Estimated by a model fitted to DFT

TaNi3(010) (Pmmn)/YNi2(111) (Fd-3m) junction by ML-predicted r2SCAN+rVV10 → W_sep 4.41 J/m²